Machine-learning estimates for possibly hypothetical materials

ML-r²SCAN+rVV10 predicts that the interface between CuPd(110) and scheelite-structured SrMoO4(112) has an interfacial distance of 1.6 Å.
ML-r²SCAN+rVV10 predicts that NiAl(110) on RuO2(100) (rutile structure) has an interfacial distance of 1.1 Å.
ML-r²SCAN+rVV10 gives La(111) on NaF(001) (rock salt structure) an interfacial distance of 3.0 Å.
ML-r²SCAN+rVV10 gives the interface between Ir(001) and ilmenite-structured ZnTiO3(10−14) an interfacial distance of 1.5 Å.